Estimates for ideal, clean interfaces

Pnma MoGe2(001) on Pm-3m NbO(100) by ML-predicted r2SCAN+rVV10 => ideal work of separation (W_sep) 3.71 J m-2